Surrogate-model predictions

estimated r2SCAN+rVV10 run on trigonal AgScSe₂(10-10)/chalcopyrite-type CuPN₂(100) finished: work of separation (WoS) = 1.22 J/m2
estimated r2SCAN+rVV10 run on CuZn(110)/CeO₂(111) (fluorite structure) interface (remark: this method failed a lab check: a work of adhesion's change between two substrates) finished: interfacial cleavage energy = 1.28 J/m2
estimated r2SCAN+rVV10 run on cubic Li₃Sb(100)/cubic RbCaF₃(100) finished: work of separation (WoS) = 1.12 J/m2
estimated r2SCAN+rVV10 run on Ag(111)/Mo₂N(001) (anti-anatase structure) interface (remark: this method has passed no lab check, and failed one on pairs that react) finished: interfacial cleavage energy = 2.26 J/m2
estimated r2SCAN+rVV10 run on hexagonal Hf₅Si₃(0001)/orthorhombic RuP₂(010) (remark: this method failed a lab check: work of separation) finished: work of separation (WoS) = 3.39 J/m2
estimated r2SCAN+rVV10 run on hexagonal NbN(10-10)/hexagonal MoC(10-11) finished: work of separation (WoS) = 3.54 J/m2
estimated r2SCAN+rVV10 run on orthorhombic RuAs₂(010)/cubic BaZrO₃(110) finished: work of separation (WoS) = 0.82 J/m2
estimated r2SCAN+rVV10 run on Pnnm OsAs2(101) on Fm-3m CaSe(100) finished: work of separation (WoS) = 0.73 J/m2